Machine-learning estimates, not calculations

- monoclinic HfO2, Na at an interstitial site paired with an O vacancy: surrogate HSE06 hybrid DFT binding energy of the complex for V_O^0 + Na_i^+1 -> (V_O-Na_i)^+1 (positive if bound) 0.64 eV
- 2H-WS2 (P6_3/mmc), F at an interstitial site paired with an Ag substitutional on W: ML-estimated HSE06 hybrid DFT binding energy of the complex for Fermi energy at mid-gap (positive if bound) 0.08 eV
- diamond-cubic C (Fd-3m), Si diffusing interstitially, net charge +4: ML-predicted HSE06 hybrid DFT migration barrier 3.01 eV
- tetragonal ZrO2 (P4_2/nmc), migration of the Se_O–V_O pair, net charge 0: surrogate r2SCAN meta-GGA migration barrier 2.86 eV
- diamond cubic Si (Fd-3m), Au on Si's site next to Au on Si's site: surrogate HSE06 hybrid DFT binding energy of the complex for Au_Si^0 + Au_Si^+1 -> (Au_Si-Au_Si)^+1 (positive if bound) 1.45 eV
- cubic ZnTe, N at an interstitial site paired with a Mg substitutional on Zn: ML-estimated HSE06 hybrid DFT (remark: shallow levels aren't counted) transition level ε(+1/0) measured from the VBM 0.15 eV
- CaF2 (Fm-3m), Cd substitutional on Ca paired with a Cd substitutional on Ca: ML-HSE06 hybrid DFT binding energy of the complex for Cd_Ca^-2 + Cd_Ca^0 -> (Cd_Ca-Cd_Ca)^-2 (positive if bound) 0.58 eV
- wurtzite ZnO (P63mc), C on O's site next to interstitial Li: surrogate HSE06 hybrid DFT binding energy of the complex for C_O^0 + Li_i^+1 -> (C_O-Li_i)^+1 (positive if bound) 0.2 eV
- rutile GeO2 (P42/mnm), Sc on Ge's site next to Zr on Ge's site: ML-estimated HSE06 hybrid DFT binding energy of the complex for Sc_Ge^-1 + Zr_Ge^0 -> (Sc_Ge-Zr_Ge)^-1 (positive if bound) 0.1 eV
- ordered Hf0.5Zr0.5O2 (Pc), Zr vacancy paired with an Y substitutional on Hf, ordered alloy phase: surrogate HSE06 hybrid DFT binding energy of the complex for neutral pair from neutral constituents (positive if bound) 0.93 eV
- bixbyite Y2O3 (Ia-3), B diffusing interstitially, triply positive: ML-r2SCAN meta-GGA migration barrier 2.02 eV
- hexagonal La2O3 (P-3m1), Zr on La's site next to interstitial vanadium (V, which isn't a vacancy): ML-estimated HSE06 hybrid DFT binding energy of the complex for Zr_La^+1 + vanadium_i^+1 -> (Zr_La-vanadium_i)^+2 (positive if bound) 0.51 eV